Learned estimates of DFT results (not first-principles results).

formula, symmetry, system, functional, remark, result
cesium potassium iridium chloride Cs2KIrCl6, Fm-3m, (100) surface, ML-r2SCAN+rVV10, -, surface formation energy 0.3 J/m^2
BiSc–a-Al2O3 interface, -, -, ML-DFT-r2SCAN, a learned potential made the glass; this method failed a lab check, "effective gate work function φ_m,eff 3.5 eV"
Hg2B2TeMoO10, Cc, interstitial Mo, ML-r2SCAN with HSE06 band edges, further charges may be stable, (0/+1) defect level above the top of the valence band 2.9 eV
a-SiO2/a-HfO2 interface with GdO_x interlayer, -, -, ML-DFT-r2SCAN, a learned potential made the glass; this method failed a lab check; the HfO2 is largely crystalline, threshold voltage shift ΔV_th -0.45 V
amorphous Cr89Y11 oxynitride with 17% N, -, -, ML-r2SCAN+rVV10, a learned potential made the glass, formation energy per atom (E_form) -2.2 eV per atom
americium chromium tungsten oxide AmCrWO6, Pna21, -, ML-r2SCAN+U, -, electron effective mass 10 m_e
LaZnAsO, P4/nmm, Li on Zn's site, ML-DD-RSH-CAM, further charges may be stable, (-1/0) defect level above the top of the valence band 0.0 eV
BCa7NTa4, R3m, -, ML-PBEsol + SOC, -, resistivity ρ at 300 K 48 uOhm cm